# Estimates from a network trained on simulations for known or invented materials

ML-r2SCAN run on V6WGe (No. 38), (001) surface finished: work function = 4.33 eV
an ML model of a learned potential run on amorphous Al11.4Si11Y8.7Mg8.3O60.6 finished: density = 3.35 g/cm³
ML-r2SCAN run on Be6SiC4 (No. 115) finished: formation energy = -0.17 eV/atom
ML-r2SCAN+rVV10 with HSE06 band edges run on cubic LaZn (100)/chalcopyrite AgInTe2 (001) Schottky contact (remark: this method failed a lab check) finished: electron barrier = 0.08 eV
ML-r2SCAN+rVV10 run on CsCl-type ErMg (110)/orthorhombic Sr3Sn2O7 (001), fit 2 (remark: this method failed a lab check) finished: work of separation = 3.06 J/m²
ML-r2SCAN+rVV10 run on EuGe2I6 (P42nm) finished: formation energy = -0.77 eV/atom
ML-r2SCAN+rVV10 run on orthorhombic CaZrO3 (100)/hexagonal AlN (10-10) (remark: this method failed a lab check) finished: work of separation = 2.37 J/m²
ML-r2SCAN run on amorphous La47Al24Ti19Si10 oxide (remark: a learned potential made the glass) finished: estimated gap with tail states = 3.75 eV
ML-r2SCAN run on amorphous La24.3Ba6.5B5.7Si4O59.5 (remark: a learned potential made the glass) finished: static dielectric constant = 19.5
ML-r2SCAN run on LaNi2GeSi (No. 107), (110) surface finished: adsorption energy of O by r2SCAN = -1.67 eV
ML-r2SCAN+rVV10 with HSE06 band edges run on cubic LaSn3 (111)/cubic CaS (100) Schottky contact (remark: this method failed a lab check) finished: electron barrier = 0.89 eV
ML-r2SCAN+rVV10 run on cubic Ti2C (100)/cubic ZrRu (111) (remark: this method failed a lab check) finished: work of separation = 4.43 J/m²